Estimates from a network trained on simulations for materials that may not exist (not simulated directly):

Q: What does ML-r²SCAN+rVV10 give for monoclinic Th2H6FN3OS (P21/c)?
A: The CBM effective mass is 3.0 m₀.

Task: estimate the ML-HSE06 result for triclinic Cs3Pr3Sb4S16 (P-1) (remark: 4f levels left out).
Answer: estimated energy gap 2.61 eV

Q: What does ML-r²SCAN give for Ba on Ga2AsP(001)?
A: The interfacial energy per unit area (γ_int) is -2.03 J m⁻².

Task: estimate the ML-r²SCAN+rVV10 result for the PdCoO2(01−12) (delafossite structure)/Sb(0001) interface (remark: this method failed a lab check).
Answer: ideal work of separation (W_sep) 0.84 J m⁻²

Q: What does an ML model of a learned potential give for amorphous La2O3/Ta2O5-doped SiO2 (17.7 mol% La2O3 and 4.3 mol% Ta2O5)?
A: The mass per unit volume is 3.88 g/cm^3.

Q: What does ML-r²SCAN+rVV10 give for the HfN(001) (rock salt structure)/Zr(0001) interface (remark: this method failed a lab check)?
A: The ideal work of separation (W_sep) is 3.20 J m⁻².

Task: estimate the ML-r²SCAN result for Zr5S8 (C2/m).
Answer: modulus of rigidity 41.6 GPa

Task: estimate the ML-r²SCAN result for TiRh3 on 4H-SiC(000-1).
Answer: interfacial energy per unit area (γ_int) 0.76 J m⁻²

Task: estimate the ML-r²SCAN result for tetragonal Pa2AlC2 (P4/nmm).
Answer: ΔE_f -0.44 eV per atom

Task: estimate the ML-HSE06+SOC result for In0.5Ga0.5P/In0.1875Al0.8125P0.875Sb0.125 on GaAs(001) (remark: this method failed a lab check).
Answer: conduction-band offset (second layer minus the first layer) -0.21 eV

Task: estimate the ML-r²SCAN+rVV10 result for the Zn(10-10)/1L MoSe2 junction.
Answer: unrelaxed separation energy per unit area 0.43 J m⁻²

Task: estimate the ML-r²SCAN with HSE06 band edges result for Al_i in cubic GaAl3P4 (P-43m) (remark: further charges may be stable).
Answer: ε(+/0) − E_v 2.20 eV

Task: estimate the ML-r²SCAN+rVV10 with HSE06 band edges result for the Sr2Nb5O9(001)/Lu2Ti2O7(100) interface (remark: this method failed a lab check).
Answer: φ_Bn 0.56 eV

Q: What does ML-HSE06 give for Rb2KCrH6 (Fm-3m)?
A: The estimated energy gap is 4.78 eV.

Q: What does ML-r²SCAN give for a monoclinic MgS2O7(001) slab (Cm)?
A: The surface energy γ is 0.34 J m⁻².

Q: What does ML-r²SCAN give for a tetragonal Zr3Ag4(105) slab (I4/mmm)?
A: The surface energy γ is 1.57 J m⁻².

Q: What does ML-r²SCAN give for the (10-1) surface of Na2RuO5 (C2/m)?
A: The surface energy γ is 0.19 J m⁻².

Task: estimate the ML-r²SCAN+rVV10 result for the Zr5Ge3(10-10)/Gd2BiO2(103) interface (remark: this method failed a lab check).
Answer: separation work 2.21 J m⁻²

Q: What does ML-r²SCAN give for TaNbRu2 (P4/mmm)?
A: The modulus of rigidity is 76 GPa.

Q: What does ML-r²SCAN give for triclinic Ba6Ra2Li6Ti3Te6Se15 (P-1)?
A: The high-frequency dielectric constant ε_∞ (r2SCAN) is 7.15.

Q: What does ML-r²SCAN give for cubic Ti7Mn4Ga4W (Fm-3m)?
A: The orientation-averaged linear expansion coefficient α(300 K) is 10.7 ppm/K.

Q: What does ML-r²SCAN+rVV10 with HSE06 band edges give for the KTaO3(110) (cubic perovskite structure)/Ni(001) interface?
A: The φ_Bn is -0.17 eV.

Task: estimate the ML-r²SCAN+U result for the (001) surface of Lu2NiO5 (C2/c) (from the bulk band edges).
Answer: ionization energy 5.86 eV

Task: estimate the ML-r²SCAN+rVV10 with HSE06 band edges result for In_K in orthorhombic K5InSe4 (Pmn21) (growth conditions giving the lowest defect formation energy) (remark: further charges may be stable).
Answer: E_form (E_F at midgap) 0.88 eV

Q: What does ML-r²SCAN give for rhombohedral Sr2Fe4Ge4S13 (R3c)?
A: The hole eff. mass is 15.1 m₀.

Task: estimate the ML-r²SCAN+rVV10 result for the Mg(0001)/1L h-BN junction.
Answer: unrelaxed separation energy per unit area 0.19 J m⁻²

Task: estimate the ML-r²SCAN and r²SCAN+rVV10 result for beta-Ca3N2.
Answer: low-frequency dielectric constant 14.8

Task: estimate the ML-r²SCAN result for a tetragonal RbCdPO4(001) slab (P4/nmm).
Answer: ionization energy 4.17 eV

Task: estimate the ML-r²SCAN result for orthorhombic MgWN (Cmcm).
Answer: ΔE_f -0.53 eV per atom

Q: What does ML-HSE06 give for orthorhombic MgVCrF9 (Immm)?
A: The estimated energy gap is 3.33 eV.

Task: estimate the ML-r²SCAN+rVV10 result for a delafossite KCeS2(0001) slab (from the bulk band edges).
Answer: ionization energy 1.72 eV

Task: estimate the ML-r²SCAN result for LaY3PaAsO11 (Cmcm).
Answer: hole eff. mass 2.02 m₀